{"formula": "ZrNi3 contact on β-Ga2O3(010)", "xc": "ML-r²SCAN with HSE06 band edges", "remark": "this method failed a lab check", "Schottky barrier height for electrons [eV]": 0.34}
{"formula": "NbRh3 contact on ZnO(000-1)", "xc": "ML-r²SCAN with HSE06 band edges", "remark": "this method failed a lab check", "Schottky barrier height for electrons [eV]": 0.11}
{"formula": "ScGe contact on AlN(0001)", "xc": "ML-r²SCAN with HSE06 band edges", "remark": "this method failed a lab check", "Schottky barrier height for electrons [eV]": 2.25}
{"formula": "NiBi2 contact on AlN(0001)", "xc": "ML-r²SCAN with HSE06 band edges", "remark": "this method failed a lab check", "Schottky barrier height for electrons [eV]": 2.29}
{"formula": "ZrGe contact on GaN(0001)", "xc": "ML-r²SCAN with HSE06 band edges", "remark": "this method failed a lab check", "Schottky barrier height for electrons [eV]": 0.92}
{"formula": "TaCr2 contact on AlAs(001)", "xc": "ML-r²SCAN with HSE06 band edges", "remark": "this method failed a lab check", "Schottky barrier height for electrons [eV]": 0.88}
{"formula": "CaSi contact on c-BN(001)", "xc": "ML-r²SCAN with HSE06 band edges", "remark": "this method failed a lab check", "Schottky barrier height for electrons [eV]": 2.84}
{"formula": "NbO on InGaP2(110)", "xc": "ML-r²SCAN with HSE06 band edges", "remark": "this method failed a lab check", "Schottky barrier height for electrons [eV]": 0.87}
{"formula": "IrSn2 contact on SiGe(110)", "xc": "ML-r²SCAN with HSE06 band edges", "remark": "this method failed a lab check", "Schottky barrier height for electrons [eV]": 0.81}
{"formula": "MgIn on GaSb(001)", "xc": "ML-r²SCAN with HSE06 band edges", "remark": "this method failed a lab check", "Schottky barrier height for electrons [eV]": 0.25}
{"formula": "Ti2Ga contact on Si(110), with Pt segregation", "xc": "ML-r²SCAN with HSE06 band edges", "remark": "this method failed a lab check", "Schottky barrier height for electrons [eV]": 0.47}
{"formula": "ZrOs2 contact on 4H-SiC(0001)", "xc": "ML-r²SCAN with HSE06 band edges", "remark": "this method failed a lab check", "Schottky barrier height for electrons [eV]": 1.04}
{"formula": "Y5Ge3 contact on Si(001)", "xc": "ML-r²SCAN with HSE06 band edges", "remark": "this method failed a lab check", "Schottky barrier height for electrons [eV]": 0.13}
{"formula": "ZrPd3 on Si(110)", "xc": "ML-r²SCAN with HSE06 band edges", "remark": "this method failed a lab check", "Schottky barrier height for electrons [eV]": 0.53}
{"formula": "AuPb3 contact on 4H-SiC(0001)", "xc": "ML-r²SCAN with HSE06 band edges", "remark": "this method failed a lab check", "Schottky barrier height for electrons [eV]": 1.41}
{"formula": "Nb3Ga2 contact on Si(001), with In segregation", "xc": "ML-r²SCAN with HSE06 band edges", "remark": "this method failed a lab check", "Schottky barrier height for electrons [eV]": 0.39}
{"formula": "ZrRh3 contact on BAs(001)", "xc": "ML-r²SCAN with HSE06 band edges", "remark": "this method failed a lab check", "Schottky barrier height for electrons [eV]": 1.32}
{"formula": "Sc3In contact on Ge(110)", "xc": "ML-r²SCAN with HSE06 band edges", "remark": "this method failed a lab check", "Schottky barrier height for electrons [eV]": 0.47}
{"formula": "YRh5 contact on CdSe(0001)", "xc": "ML-r²SCAN with HSE06 band edges", "remark": "this method failed a lab check", "Schottky barrier height for electrons [eV]": -0.44}
{"formula": "ZrC contact on diamond(001)", "xc": "ML-r²SCAN with HSE06 band edges", "remark": "this method failed a lab check", "Schottky barrier height for electrons [eV]": 4.14}
{"formula": "YCu5 contact on diamond(110)", "xc": "ML-r²SCAN with HSE06 band edges", "remark": "this method failed a lab check", "Schottky barrier height for electrons [eV]": 4.15}
{"formula": "Hf4CuSi4 on GaP(001)", "xc": "ML-r²SCAN with HSE06 band edges", "remark": "this method failed a lab check", "Schottky barrier height for electrons [eV]": 1.01}
{"formula": "HfZn2 on InGaP2(001)", "xc": "ML-r²SCAN with HSE06 band edges", "remark": "this method failed a lab check", "Schottky barrier height for electrons [eV]": 0.73}
{"formula": "ScNi2Ga contact on GaP(110)", "xc": "ML-r²SCAN with HSE06 band edges", "remark": "this method failed a lab check", "Schottky barrier height for electrons [eV]": 1.02}
{"formula": "MoPt2Si3 contact on 6H-SiC(0001)", "xc": "ML-r²SCAN with HSE06 band edges", "remark": "this method failed a lab check", "Schottky barrier height for electrons [eV]": 1.42}
{"formula": "TiCu on Ga2AsSb(001)", "xc": "ML-r²SCAN with HSE06 band edges", "remark": "this method failed a lab check", "Schottky barrier height for electrons [eV]": 0.01}
{"formula": "Cr3Ge on 6H-SiC(000-1)", "xc": "ML-r²SCAN with HSE06 band edges", "remark": "this method failed a lab check", "Schottky barrier height for electrons [eV]": 1.21}
{"formula": "VSb2 contact on AlP(001)", "xc": "ML-r²SCAN with HSE06 band edges", "remark": "this method failed a lab check", "Schottky barrier height for electrons [eV]": 0.78}
{"formula": "Ti5Sn3 contact on AlN(000-1)", "xc": "ML-r²SCAN with HSE06 band edges", "remark": "this method failed a lab check", "Schottky barrier height for electrons [eV]": 2.45}
{"formula": "RuZn3 on β-Ga2O3(100)", "xc": "ML-r²SCAN with HSE06 band edges", "remark": "this method failed a lab check", "Schottky barrier height for electrons [eV]": 0.39}
{"formula": "EuSi2 on GaN(0001)", "xc": "ML-r²SCAN with HSE06 band edges", "remark": "this method failed a lab check", "Schottky barrier height for electrons [eV]": 0.41}
{"formula": "Pd3Pb on AlGaAs2(001)", "xc": "ML-r²SCAN with HSE06 band edges", "remark": "this method failed a lab check", "Schottky barrier height for electrons [eV]": 0.97}